Calculated results with some random noise added

The H interstitial paired with a Si atom occupying a La lattice site in A-La2O3 was studied in approximate hybrid DFT (HSE06), where its Eb (> 0 is attractive) for neutral pair from neutral constituents equals 3.18 eV.
A Si atom occupying an Al lattice site paired with a N atom occupying an O lattice site in α-Al2O3 (space group #167) was studied in approximate hybrid DFT (HSE06) (remark: N_O–Si_Al(+4) may not be converged), where its (4+/3+) transition level above the valence band equals 0.3 eV.
An O vacancy paired with a Zr atom occupying a Hf lattice site in m-HfO2 was studied in approximate hybrid DFT (HSE06), where its (0/−) acceptor level above the valence band equals 5.3 eV.
A La vacancy paired with a N atom occupying an O lattice site in rhombohedral perovskite LaAlO3 was studied in approximate hybrid DFT (HSE06), where its (+/3−) transition level above the valence band equals 1.52 eV.
Within approximate DFT (r2SCAN), O diffusing interstitially in hcp Ti (space group #194) is found to have a barrier to long-range migration in three dimensions of 2.57 eV.
Within approximate hybrid DFT (HSE06), Zr diffusing interstitially in tetragonal SrTiO3 (space group #140) (q=+4) is found to have a barrier to long-range migration in three dimensions of 3.4 eV.
Within approximate hybrid DFT (HSE06), a Si atom occupying a Zr lattice site paired with a Ga atom occupying a Zr lattice site in baddeleyite (ZrO2) (remark: some electrons of Ga_Zr–Si_Zr(-3) may be the host's own; the host may rearrange around Ga_Zr–Si_Zr(-3); some electrons of Si_Zr(-2) may be the host's own) is found to have an Eb (> 0 is attractive) for (Ga_Zr-Si_Zr)′′′ formed from Ga_Zr′ + Si_Zr′′ of 0.28 eV.
Diffusion of Ni-site Ga via Ni vacancies in Ni was studied in approximate DFT (r2SCAN), where its barrier to long-range migration in three dimensions equals 1.28 eV.
Within approximate hybrid DFT (HSE06), a Sn atom occupying a Zn lattice site paired with an In atom occupying a Zn lattice site in ZnO is found to have a (2+/+) double donor level above the valence band of 1.9 eV.
Within approximate hybrid DFT (HSE06), the O interstitial paired with a P atom occupying a C lattice site in 4H-SiC (remark: P_C–O_i(+1) is lower with its parts further apart) is found to have an Eb (> 0 is attractive) for (P_C-O_i)^{•} formed from P_C^{•} + O_i^{×} of -0.04 eV.
Ti diffusing interstitially in cuprite Cu2O (space group #224) (q=+2) was studied in approximate DFT (r2SCAN) (remark: At the lowest form or the saddle a carrier is only weakly bound, and spreads over much of the supercell; The lowest form's or the saddle's largest moves, in the smaller cell and then in HSE06, add up to over 0.8 Å, so HSE06's value is less sure; At the highest saddle the closed shell isn't the lowest electronic state), where its barrier to long-range migration in three dimensions equals 0.85 eV.
Diffusion of Ti-site Mo via Ti vacancies in C54 TiSi2 (space group #70) was studied in approximate DFT (r2SCAN) (remark: In r2SCAN the search met a form with two or more host atoms on other elements' sites, 1.2 eV under the path's top), where its barrier to long-range migration in three dimensions equals 4.96 eV.
Within approximate hybrid DFT (HSE06), Al on Si's site next to Au on Si's site in diamond cubic Si (space group Fd-3m) is found to have an Eb (> 0 is attractive) for (Al_Si-Au_Si)^{×} formed from Al_Si′ + Au_Si^{•} of 0.77 eV.
A Hf atom occupying an Y lattice site paired with a Ca atom occupying an Y lattice site in cubic Y2O3 (space group #206) was studied in approximate hybrid DFT (HSE06), where its (0/−) acceptor level above the valence band equals 5.52 eV.
Within approximate hybrid DFT (HSE06), a tellurium–cadmium divacancy in CdTe is found to have an Eb (> 0 is attractive) for (V_Cd-V_Te)^{••} formed from V_Cd^{×} + V_Te^{••} of 0.83 eV.
C on S's site next to Re on W's site in 2H-WS2 (space group P63/mmc) was studied in approximate hybrid DFT (HSE06) (remark: the donor level of Re_W is probably too deep), where its Eb (> 0 is attractive) for neutral pair from neutral constituents equals 1.24 eV.
Mn diffusing interstitially in β-Si3N4 (space group #176) (q=0, unpaired electrons: 3) was studied in approximate DFT (r2SCAN), where its [0 0 1] migration barrier equals 0.18 eV.
Within approximate hybrid DFT (HSE06), the H interstitial paired with a Si vacancy in zircon-type HfSiO4 (remark: the host may rearrange around v_Si–H_i(+1); the host may rearrange around v_Si–H_i(0)) is found to have a (+/0) donor level below the conduction band of 4.91 eV.
C on N's site next to Fe on Ga's site in wurtzite GaN (space group P63mc) was studied in approximate hybrid DFT (HSE06) (remark: C_N–Fe_Ga(+3) has rearranged away from the named sites; the host may rearrange around C_N(+3)), where its Eb (> 0 is attractive) for (C_N-Fe_Ga)^{•••} formed from C_N^{•••} + Fe_Ga^{×} equals 1.96 eV.
The H interstitial paired with a C atom occupying a B lattice site in h-BN (space group #194) was studied in approximate hybrid DFT (HSE06), where its Eb (> 0 is attractive) for (C_B-H_i)^{••} formed from C_B^{•} + H_i^{•} equals -0.58 eV.
The Cu interstitial paired with a Mg atom occupying a Si lattice site in alpha-quartz SiO2 (space group #154) was studied in approximate hybrid DFT (HSE06) (remark: Mg_Si–Cu_i can rearrange into a lower defect), where its Eb (> 0 is attractive) for (Mg_Si-Cu_i)′ formed from Mg_Si′′ + Cu_i^{•} equals 3.08 eV.
A zinc divacancy in ZnSe was studied in approximate hybrid DFT (HSE06) (remark: v_Zn–v_Zn(0) can rearrange into a lower defect; the host may rearrange around v_Zn–v_Zn(0); v_Zn–v_Zn can rearrange into a lower defect), where its (0/2−) transition level above the valence band equals 1.46 eV.
A vacancy of Ge next to interstitial Li in diamond-cubic Ge (space group Fd-3m) was studied in approximate hybrid DFT (HSE06) (remark: the atom fills the vacancy), where its Eb (> 0 is attractive) for (V_Ge-Li_i)′′ formed from V_Ge′′′ + Li_i^{•} equals 1.28 eV.
A W atom occupying a Hf lattice site paired with a La atom occupying a Zr lattice site in HfZrO4 (space group #7) (ordered alloy) was studied in approximate hybrid DFT (HSE06), where its (+/0) donor level above the valence band equals 3.21 eV.
Within approximate hybrid DFT (HSE06), Zr on Sc's site next to a vacancy of Sc in cubic Sc2O3 (space group Ia-3) (remark: the host may rearrange around Zr_Sc–v_Sc(+1)) is found to have an Eb (> 0 is attractive) for (Zr_Sc-V_Sc)^{•} formed from Zr_Sc^{•} + V_Sc^{×} of 0.32 eV.
The H interstitial paired with an O atom occupying an As lattice site in AlAs was studied in approximate hybrid DFT (HSE06), where its Eb (> 0 is attractive) for (O_As-H_i)^{••} formed from O_As^{•} + H_i^{•} equals 0.23 eV.
Within approximate hybrid DFT (HSE06), the H interstitial paired with a Hf atom occupying a Ge lattice site in alpha-quartz GeO2 (space group #152) (remark: the host may rearrange around Hf_Ge–H_i(-1); the host may rearrange around H_i(-1)) is found to have an Eb (> 0 is attractive) for (Hf_Ge-H_i)′ formed from Hf_Ge^{×} + H_i′ of 0.53 eV.
The H interstitial paired with an In vacancy in c-In2O3 was studied in approximate hybrid DFT (HSE06) (remark: the host may rearrange around v_In–H_i(+2); the host may rearrange around v_In(+1)), where its Eb (> 0 is attractive) for (V_In-H_i)^{••} formed from V_In^{•} + H_i^{•} equals 1.42 eV.
A Sn atom occupying an In lattice site paired with a Be atom occupying an In lattice site in InP was studied in approximate hybrid DFT (HSE06), where its Eb (> 0 is attractive) for Fermi energy at mid-gap equals 0.23 eV.